Predictions of a model fitted to DFT (not first-principles results):

1. Ag0.5K0.5NbO3/lanthanum aluminate interface grown on KTa0.5Sb0.5O3(001): an ML model of a dielectric-dependent hybrid + SOC (remark: this method failed a lab check) hole barrier from the first layer into the second 0.33 eV
2. potassium niobate/PbSn0.5Zr0.5O3 interface grown on SrZr0.25Sn0.75O3(001): an ML model of a dielectric-dependent hybrid + SOC (remark: this method failed a lab check) hole barrier from the first layer into the second -0.51 eV
3. β-Ga2O3/β-Al1.25In0.5Ga0.25O3 interface grown on β-AlIn0.25Ga0.75O3(−201): an ML model of a dielectric-dependent hybrid + SOC (remark: this method failed a lab check) hole barrier from the first layer into the second -0.14 eV
4. β-Al1.5In0.5O3/β-Al0.75In0.5Ga0.75O3 on β-Al0.75Ga1.25O3(001): an ML model of a dielectric-dependent hybrid + SOC (remark: this method failed a lab check) hole barrier from the first layer into the second -0.37 eV
5. β-In0.25Al0.75GaO3/β-In0.5Al1.5O3 interface grown on β-Al1.25In0.25Ga0.5O3(−201): an ML model of a dielectric-dependent hybrid + SOC (remark: this method failed a lab check) hole barrier from the first layer into the second 0.08 eV
6. lead titanate/silver niobate interface grown on SrTiO3(001): an ML model of a dielectric-dependent hybrid + SOC (remark: this method failed a lab check) hole barrier from the first layer into the second 0.27 eV
7. β-Al0.25In0.25Ga1.5O3/β-Al0.5Ga1.5O3 on β-Al0.25Ga1.75O3(001): an ML model of a dielectric-dependent hybrid + SOC (remark: this method failed a lab check) hole barrier from the first layer into the second 0.00 eV
8. La0.5Bi0.5Al0.25Sc0.75O3/PbTi0.5Zr0.5O3 interface grown on Ba0.5Ca0.5Zr0.5Hf0.5O3(001): an ML model of a dielectric-dependent hybrid + SOC (remark: this method failed a lab check) hole barrier from the first layer into the second -0.26 eV
9. KTa0.25Sb0.75O3/LaScO3 on KTa0.25Sb0.75O3(001): an ML model of a dielectric-dependent hybrid + SOC (remark: this method failed a lab check) hole barrier from the first layer into the second -0.67 eV
10. LaInO3/La0.5Bi0.5LuO3 on SrZr0.5Sn0.5O3(001): an ML model of a dielectric-dependent hybrid + SOC (remark: this method failed a lab check) hole barrier from the first layer into the second -0.75 eV
11. β-In0.25Al0.75GaO3/β-Al1.25In0.25Ga0.5O3 interface grown on β-Al0.75Ga1.25O3(−201): an ML model of a dielectric-dependent hybrid + SOC (remark: this method failed a lab check) hole barrier from the first layer into the second 0.18 eV
12. barium titanate/Y0.5La0.5GaO3 interface grown on Ba0.5Pb0.5Hf0.25Sn0.75O3(001): an ML model of a dielectric-dependent hybrid + SOC (remark: this method failed a lab check) hole barrier from the first layer into the second 0.40 eV
13. SrTi0.5Sn0.5O3/Pb0.5Sr0.5TiO3 interface grown on KNbO3(001): an ML model of a dielectric-dependent hybrid + SOC (remark: this method failed a lab check) hole barrier from the first layer into the second -1.28 eV
14. β-Ga1.5In0.5O3/β-Al1.5In0.25Ga0.25O3 interface grown on β-Al0.25In0.25Ga1.5O3(010): an ML model of a dielectric-dependent hybrid + SOC (remark: this method failed a lab check) hole barrier from the first layer into the second 0.22 eV
15. β-Al0.25In0.25Ga1.5O3/β-Al0.75Ga1.25O3 on β-Y1.5Ga0.5O3(010): an ML model of a dielectric-dependent hybrid + SOC (remark: this method failed a lab check) hole barrier from the first layer into the second -0.01 eV
16. LaGaO3/BiAlO3 on NaSbO3(001): an ML model of a dielectric-dependent hybrid + SOC (remark: this method failed a lab check) hole barrier from the first layer into the second -0.84 eV
17. LaScO3/NaTa0.5Sb0.5O3 on SrZr0.25Ti0.75O3(001): an ML model of a dielectric-dependent hybrid + SOC (remark: this method failed a lab check) hole barrier from the first layer into the second 0.49 eV
18. KSb0.5Nb0.5O3/NaSb0.5Ta0.5O3 interface grown on PrScO3(001): an ML model of a dielectric-dependent hybrid + SOC (remark: this method failed a lab check) hole barrier from the first layer into the second 0.12 eV
19. LaScO3/PbSnO3 on BaSn0.5Ti0.5O3(001): an ML model of a dielectric-dependent hybrid + SOC (remark: this method failed a lab check) hole barrier from the first layer into the second -0.51 eV
20. Ca0.5Pb0.5Zr0.5Ge0.5O3/sodium antimonate interface grown on KTaO3(001): an ML model of a dielectric-dependent hybrid + SOC (remark: this method failed a lab check) hole barrier from the first layer into the second 1.58 eV
21. potassium niobate/Ba0.5Sr0.5Sn0.5Ti0.5O3 interface grown on SrTiO3(001): an ML model of a dielectric-dependent hybrid + SOC (remark: this method failed a lab check) hole barrier from the first layer into the second 0.23 eV
22. LaGa0.75Sc0.25O3/NaNbO3 on CaTiO3(001): an ML model of a dielectric-dependent hybrid + SOC (remark: this method failed a lab check) hole barrier from the first layer into the second 0.15 eV
23. lead hafnate/Pb0.5Sr0.5ZrO3 interface grown on SrTiO3(001): an ML model of a dielectric-dependent hybrid + SOC (remark: this method failed a lab check) hole barrier from the first layer into the second -0.14 eV
24. Pb0.5Sr0.5TiO3/Ag0.5K0.5TaO3 interface grown on BaTiO3(001): an ML model of a dielectric-dependent hybrid + SOC (remark: this method failed a lab check) hole barrier from the first layer into the second 0.83 eV